Estimates, from a fitted model

Columns: ML-estimated refractive index; ML-estimated band-gap energy [eV]; ML-estimated energy of formation [eV/atom]; ML-estimated thermal conductivity [W/(m K)]
Sc3H3Pt2O7 is 2.31 2.1 -2.2 6.8
Ba8Sr(GaN2)6 is 2.49 2.1 -0.78 1.59
BiOBr0.9I0.1 is 2.51 2.3 -1.2 0.88
KCr5Te2O14 is 2.09 2.2 -2.0 4.95
LiAgH2 (space group I-4) is 1.59 2.4 -0.09 16.6
MnAgF3 is 1.60 4.6 -2.2 1.72
CsC2N2Cl is 1.50 6.2 -0.23 1.33
F2 is 1.41 6.1 -0.22 2.33